Estimated by a model fitted to DFT

| crystal | functional | remark | interface separation energy [J m⁻²] |
|---|---|---|---|
| hexagonal CuS (0001) on hexagonal Cr2AlC (0001) | estimated r2SCAN+rVV10 | - | 4.22 |
| P6422 TaSi2(0001) on Fm-3m K2SiF6(111) | estimated r2SCAN+rVV10 | this method failed a lab check: work of separation | 0.36 |
| NaCl-type NdSb (100) on trigonal HfS2 (0001) | estimated r2SCAN+rVV10 | this method failed a lab check: work of separation | 0.57 |
| P63/mmc Mg(10-10) on 4H SiC(0001)B | estimated r2SCAN+rVV10 | this method failed a lab check: work of separation | 2.94 |
| cubic CoSi2 (111) on hexagonal Nd2O3 (0001) | estimated r2SCAN+rVV10 | this method failed a lab check: work of separation | 1.76 |
| cubic BaSnO3 (110) on tetragonal ZnSnP2 (101) | estimated r2SCAN+rVV10 | - | 1.33 |
| bcc Li (110) on orthorhombic ScAlO3 (100) | estimated r2SCAN+rVV10 | this method failed a lab check: work of separation | 1.75 |
| hexagonal Nb2AlC (0001) on rhombohedral RbYS2 (0001) | estimated r2SCAN+rVV10 | this method failed a lab check: work of separation | 0.37 |
| cubic TiW (100) [bcc (100)] on cubic Si (111) | estimated r2SCAN+rVV10 | this method failed a lab check: work of separation | 4.34 |
| 413 MAX phase AlTi4N3 (0001) on cubic PbSe (100) | estimated r2SCAN+rVV10 | this method failed a lab check: work of separation | 3.11 |
| CsCl-type SmRh (100) on orthorhombic ScSi (111) | estimated r2SCAN+rVV10 | - | 3.54 |
| monoclinic SrSiO3 (10-1) on trigonal BiPO4 (10-10) | estimated r2SCAN+rVV10 | - | 1.27 |
| hexagonal TiSe (10-10) on cubic OsSi (100) | estimated r2SCAN+rVV10 | this method failed a lab check: work of separation | 2.69 |
| hexagonal Re (0001) on TiO2 (101) (P4_2/mnm) | estimated r2SCAN+rVV10 | this method failed a lab check: work of separation | 1.91 |
| cubic MgPd (100) on β-W (100) | estimated r2SCAN+rVV10 | - | 4.29 |
| orthorhombic Nb2C (100) on orthorhombic Ru5Si3 (100) | estimated r2SCAN+rVV10 | - | 4.92 |